Estimates for ideal, clean interfaces

## Fm-3m Ni(100) on P21/c Pt5Se4(001)
surrogate r2SCAN+rVV10 results
work of separation W_sep: 2.44 J/m2